Estimated by a model fitted to DFT

## I41/amd TbPO4(110) on Pnma LaBO3(011)
ML-r²SCAN+rVV10 results
work of separation: 0.9 J/m²

## TiO(201̄) on top of PbClF(001)
ML-r²SCAN+rVV10 results
remark: this method failed a lab check: work of separation
work of separation: 0.7 J/m²

## Au(111) on top of TiGe₂(010)
ML-r²SCAN+rVV10 results
work of separation: 2.4 J/m²

## P63/mmc PtSn(10-10) on Fm-3m Pt(111)
ML-r²SCAN+rVV10 results
work of separation: 2.8 J/m²

## I4/mcm Cr5B3(001) on F-43m BeSe(110)
ML-r²SCAN+rVV10 results
remark: this method failed a lab check: work of separation
work of separation: 2.6 J/m²

## Cd(101̄0) on top of FeB(001)
ML-r²SCAN+rVV10 results
work of separation: 2 J/m²

## B₁₃C₂(011̄2) on top of CaCN₂(011̄2)
ML-r²SCAN+rVV10 results
remark: this method failed a lab check: work of separation
work of separation: 1.6 J/m²

## LaPd₃(100) on top of tetragonal MoO₂(100)
ML-r²SCAN+rVV10 results
work of separation: 2 J/m²

## Fm-3m Au(111) on Fd-3m Bi2Ir2O7(111)
ML-r²SCAN+rVV10 results
work of separation: 1.4 J/m²

## Co₂FeAl(110) on top of LaCuOSe(100)
ML-r²SCAN+rVV10 results
remark: this method failed a lab check: work of separation
work of separation: 1.7 J/m²

## LiC(112) on top of AlAs(110)
ML-r²SCAN+rVV10 results
work of separation: 1.3 J/m²

## Ba₂NF(0001) on top of BaCu₂Se₂(100)
ML-r²SCAN+rVV10 results
work of separation: 0.8 J/m²

## CoSi(110) on top of LiI(100)
ML-r²SCAN+rVV10 results
remark: this method failed a lab check: work of separation
work of separation: 0.3 J/m²

## Ce(001) on LiF(001) (rock salt structure)
ML-r²SCAN+rVV10 results
remark: this method failed a lab check: a work of adhesion's change between two substrates
work of separation: 0.4 J/m²

## WB₂(0001) on top of Sn(100)
ML-r²SCAN+rVV10 results
work of separation: 3.2 J/m²

## Pm-3n V3Si(111) on Pm-3n Cr3Si(111)
ML-r²SCAN+rVV10 results
work of separation: 6.1 J/m²